ML-r2SCAN meta-GGA predicts that Cu2 Nb1 Ru1 [P4/mmm] has an interband ε2 (0.75 eV) of 34.0.

ML-r²SCAN+rVV10 predicts that As1 Sb5 Se3 Y6 Zr4 [Pm] has an interband ε2 (0.75 eV) of 22.7.

ML-r2SCAN meta-GGA gives Al3 Mn1 Sr1 [Pm-3m] an interband ε2 (0.75 eV) of 11.9.

ML-r2SCAN meta-GGA gives Ag1 Mg1 Sr1 Zn2 [Pm] an interband ε2 (0.75 eV) of 56.

ML-r2SCAN meta-GGA gives Mo5 Pt1 Y6 [Immm] an interband ε2 (0.75 eV) of 51.

ML-r2SCAN meta-GGA gives Fe3 Sn3 W4 Y8 [Pm] an interband ε2 (0.75 eV) of 34.8.

ML-r2SCAN meta-GGA predicts that Mg2 Rh5 Si1 [Pbam] has an interband ε2 (0.75 eV) of 66.

ML-r2SCAN meta-GGA gives Zr5Nb4Al [P4/m] an interband ε2 (0.75 eV) of 73.

ML-r2SCAN meta-GGA gives Ba1 Mg1 Te1 Zn1 [R-3m] an interband ε2 (0.75 eV) of 14.1.

ML-r2SCAN meta-GGA predicts that Ce1 Cs1 Cu1 Pd14 Pt1 [C2] has an interband ε2 (0.75 eV) of 59.

ML-r2SCAN meta-GGA predicts that Ca1 Ge3 Ni1 Sc5 Zn1 [I4mm] has an interband ε2 (0.75 eV) of 30.2.

ML-r2SCAN meta-GGA gives Ca1 Cd4 Ge5 Sr2 [P-42m] an interband ε2 (0.75 eV) of 18.3.

ML-r2SCAN meta-GGA predicts that In1 Ir1 Sn4 [I4/mcm] has an interband ε2 (0.75 eV) of 45.0.

ML-r2SCAN meta-GGA predicts that Ga8Si12Ni10Pt5 [R-3m] has an interband ε2 (0.75 eV) of 34.6.

ML-r2SCAN meta-GGA gives Ag1 Au4 Cu3 Sr3 Y3 [R3m] an interband ε2 (0.75 eV) of 47.8.

ML-r2SCAN meta-GGA predicts that Co2 Sb2 Y1 [P4/nmm] has an interband ε2 (0.75 eV) of 26.4.